Values estimated by a neural network for real and hypothetical materials (not simulated directly)

ML-r2SCAN with HSE06's shift run on amorphous Cu60Na33Lu7 oxide (remark: a learned potential made the glass; this method failed a lab check) finished: estimated optical band gap (Tauc) = 3.26 eV
ML-r2SCAN with HSE06's shift run on amorphous Al–Ba–O (34.7 at.% Al, 6.6 at.% Ba and 58.7 at.% O) (remark: a learned potential made the glass; this method failed a lab check) finished: estimated optical band gap (Tauc) = 5.63 eV
ML-r2SCAN with HSE06's shift run on amorphous Ge–Al–O–N (34.4 at.% Ge, 1.8 at.% Al, 48.5 at.% O and 15.3 at.% N) (remark: a learned potential made the glass; this method failed a lab check) finished: estimated optical band gap (Tauc) = 3.74 eV
ML-r2SCAN with HSE06's shift run on amorphous Zr57Ti29Ba14 oxide (remark: a learned potential made the glass; this method failed a lab check) finished: estimated optical band gap (Tauc) = 4.52 eV